| Formula | Space group | Method | Total magnetic moment per atom [Bohr magnetons per atom] |
|---|---|---|---|
| silver molybdenum oxide Ag₂MoO₃ | C2/m | ML-r²SCAN | 0.000 |